At the ML-r2SCAN+U level, a neutral vacant O site in Li2MnO5Sc2 in C2/m, No. 12 (O-rich) shows an energy of formation of 6.7 eV.
At the ML-r²SCAN level, a neutral vacant Pt site in FePt21Zr2 in Cc, No. 9 (Pt-rich) shows an energy of formation of 0.5 eV.
At the ML-r²SCAN level, a neutral Lu vacancy in CsLuNb6Cl18 in P-1 (Lu-rich) shows an energy of formation of 6.9 eV.
According to ML-r²SCAN, a neutral vacant Se site in AgAsCuSe2 in Cmc21, No. 36 (Se-rich) has an energy of formation of 1.0 eV.
According to ML-r²SCAN, a neutral vacant Ni site in Cr5Ge6Ni5Y2 in Im-3m, No. 229 (Ni-rich) has an energy of formation of 1.2 eV.
At the ML-r²SCAN level, a neutral vacant Se site in BeHf2MnSe12Y4 in C2/c, No. 15 (Se-rich) shows an energy of formation of 3.5 eV.
At the ML-r2SCAN+rVV10 level, a neutral Se vacancy in Rb2PoSe4 in C2/m (Se-rich) shows an energy of formation of 0.6 eV.
At the ML-r²SCAN level, a neutral Ba vacancy in BaTbSi3 in Cmmm (Ba-rich) shows an energy of formation of 2.6 eV.
At the ML-r2SCAN+U level, a neutral vacant Hf site in AuHfInO5 in C2/c, No. 15 (Hf-rich) shows an energy of formation of 15.0 eV.
According to ML-r²SCAN, a neutral vacant Sr site in Ni2Sn2Sr in C2/m, No. 12 (Sr-rich) has an energy of formation of 3.1 eV.
According to ML-r2SCAN+rVV10, a neutral Ca vacancy in CaSO4 in Cmcm (Ca-rich) has an energy of formation of 12.3 eV.
At the ML-r²SCAN level, a neutral vacant F site in F4Fr2Hg in I4/mmm, No. 139 (F-rich) shows an energy of formation of 3.7 eV.
At the ML-r²SCAN level, a neutral vacant C site in CSn2 in P21, No. 4 (C-rich) shows an energy of formation of 2.5 eV.
At the ML-r²SCAN level, a neutral vacant Ca site in Au2CaPd5 in P-31m, No. 162 (Ca-rich) shows an energy of formation of 4.3 eV.
According to ML-r²SCAN, a neutral O vacancy in AuPO4 in C2/c (O-rich) has an energy of formation of 2.8 eV.
According to ML-r²SCAN, a neutral Sr vacancy in Sr7ScZn2Ge8As7 in P63/mmc (Sr-rich) has an energy of formation of 3.7 eV.
At the ML-r2SCAN+rVV10 level, a neutral vacant In site in GeInTe in R-3m, No. 166 (In-rich) shows an energy of formation of 1.9 eV.
At the ML-r²SCAN level, a neutral lattice vacancy in Ge in P-4m2, No. 115 (Ge-rich) shows an energy of formation of 2.5 eV.
According to ML-r²SCAN, a neutral vacant O site in AgCaO2 in P4/mmm, No. 123 (O-rich) has an energy of formation of 1.5 eV.
At the ML-r²SCAN level, a neutral vacant Ga site in AuGa3La2 in Pmm2, No. 25 (Ga-rich) shows an energy of formation of 1.8 eV.
At the ML-r²SCAN level, a neutral vacant Pt site in PtRh2 in Im-3m, No. 229 (Pt-rich) shows an energy of formation of 1.7 eV.
At the ML-r²SCAN level, a neutral vacant Li site in LiFe(CO3)(OH) in C2/c, No. 15 (Li-rich) shows an energy of formation of 2.9 eV.
According to ML-r²SCAN, a neutral vacant O site in LaLiO3Pd in C2/m, No. 12 (O-rich) has an energy of formation of 2.8 eV.
At the ML-r²SCAN level, a neutral vacant Cr site in Ag12CrIr3 in P4/mmm, No. 123 (Cr-rich) shows an energy of formation of 0.9 eV.
At the ML-r2SCAN+U level, a neutral vacant Nb site in perovskite CaNbO3 (Nb-rich) shows an energy of formation of 1.3 eV.
According to ML-r2SCAN+rVV10, a neutral vacant Te site in Al4MgTe8Zn in P-6, No. 174 (Te-rich) has an energy of formation of 2.3 eV.
At the ML-r²SCAN level, a neutral vacant As site in As2C2Hf3 in P-3m1, No. 164 (As-rich) shows an energy of formation of 2.1 eV.
According to ML-r²SCAN, a neutral vacant P site in C12H8P8 in P-1, No. 2 (P-rich) has an energy of formation of 2.0 eV.
At the ML-r²SCAN level, a neutral vacant Al site in AlNbO4 in C2/m, No. 12 (Al-rich) shows an energy of formation of 13.1 eV.
At the ML-r²SCAN level, a neutral O vacancy in InVO4 in I41/amd (O-rich) shows an energy of formation of 4.7 eV.
According to ML-r²SCAN, a neutral C vacancy in Hf2Nb5C5 in P-1 (C-rich) has an energy of formation of 2.0 eV.
According to ML-r²SCAN, a neutral vacant Ca site in CaMg2Pt2 in P4/nmm, No. 129 (Ca-rich) has an energy of formation of 3.3 eV.